These calculated values have been blurred a little, so none is exact

When F on S's site next to O on S's site in 2H-MoS2 (P63/mmc) is calculated with approximate DFT-HSE06, the binding energy (positive if they attract) (Fermi level at mid-gap) is 0.35 eV.